Estimated by a model fitted to DFT

Q: What does ML-estimated r²SCAN give for N(i) diffusion in polar orthorhombic hafnia (1- charge state)?
A: The migration barrier is 0.87 eV.